Estimates, from a fitted model

For each compound: ML-estimated melting point T_m [kelvins]; ML-estimated α_L [ppm/°C]; ML-estimated volume modulus [GPa]; ML-estimated formation enthalpy [eV/atom]
H₅Ga₆ICl₂ 448, 25.6, 16.6, -0.39
Y2CdBr8 835, 24.1, 17.1, -1.9
Sn₄Cr₆Se₁₁S₆ 1190, 10.5, 44.5, -0.64
CdZr 1432, 12.7, 89, -0.18
Cu₁₂Zr (I4/mmm, tetragonal) 1284, 15.6, 136, -0.04
MgSe3 880, 15.6, 33.1, -0.70
ZnSi (Pm3̄m, cubic) 724, 16.6, 78, 0.06
Cs₁.₃₇Rb₀.₆₃ 316, 60.9, 2.18, -0.07
Cs3BiBr6 865, 35.9, 11.4, -1.5
AsCNaSe 643, 26.8, 17.0, -0.07
Fe₂Se₃ 1050, 23.1, 34.4, -0.35
CoLa 1107, 10.8, 54, -0.09
Bi₂Lu 1243, 14.8, 60, -0.56
Ba₂EuNd₆O₁₂ 2273, 10.9, 111, -3.5
Ga₃Ba₁₂C₄N₁₆ 1417, 14.3, 61, -0.8
Cu₃As₆RuF₄₀ 468, 22.5, 16.8, -2.1
FeRu3Br12 591, 24.5, 15.7, -0.55
BaCdGeSe4 1218, 12.8, 30.3, -1.1
W₂Mo₃Rb₂O₁₆ 1108, 15.9, 58, -2.1
AgCe₂SbS₅ 1467, 13.4, 60, -1.5
OsBi₂ 1155, 10.2, 94, 0.20
In₃Eu (Pm3̄m, cubic) 1181, 20.0, 48.0, -0.49
MnF₅ (Pnma, orthorhombic) 392, 26.4, 15.3, -2.1
Rb3ZnBr5 785, 37.1, 12.3, -1.8
YZr2F11 1188, 9.7, 64, -4.1
BaY2MgPb6 1146, 18.2, 44.4, -0.51
Pr26Ru8Si9 1237, 11.0, 59, -0.56
HfSc2BeO6 2366, 7.5, 184, -3.7
Ni₂Eu₃ 895, 23.3, 28.8, -0.19
BeCs₂F₄ 813, 30.6, 22.4, -3.3
Ag₅Mg 1133, 20.1, 90, -0.08
SiGeS₃ 877, 14.4, 20.0, -0.60